Machine-learning estimates, not calculations

## baddeleyite (ZrO2), Be atom at an interstitial site paired with a N interstitial
ML-estimated HSE06 results
binding energy (positive if they attract) (Be_i(+2) + N_i(+2) → Be_i–N_i(+4)): -0.46 eV